ML-estimated band gap of Ge0.99Al0.01S is 1.30 eV at RT.

ML-estimated band gap of Bi1 Ho2 Lu1 O6 is 2.93 eV at RT.

ML-estimated band gap of Br1 Er1 Se1 is 2.96 eV at RT.

ML-estimated band gap of KGeH3C3O6 is 4.06 eV at RT.

ML-estimated band gap of MgSe2Rh (R-3m) is 0.75 eV at RT.

ML-estimated band gap of Sn0.9P0.1O2 is 4.33 eV at RT.

ML-estimated band gap of Pt0.5695Pd0.1005O2 is 1.08 eV at RT.

ML-estimated band gap of Fe4 La2 Nd2 O15 Y2 is 1.76 eV at RT.

ML-estimated band gap of Sb0.56Bi0.44SI is 1.75 eV at RT.

ML-estimated band gap of Ba2Sb6Ir2O21 is 0.93 eV at RT.

ML-estimated band gap of SiS0.8Se1.2 is 2.62 eV at RT.

ML-estimated band gap of As2Se2.4S0.6 is 1.73 eV at RT.

ML-estimated band gap of K4 Se15 Ti3 is 1.45 eV at RT.

ML-estimated band gap of TeS is 1.75 eV at RT.

ML-estimated band gap of Al1 In1 O3 is 4.28 eV at RT.

ML-estimated band gap of Ba0.99Sr0.01CoSO is 1.22 eV at RT.